Surrogate-model predictions

ML-predicted r²SCAN+rVV10 run on cubic ScPtSb(100) covered by cubic Li₂AgSb(100) finished: work of separation = 1.77 J/m²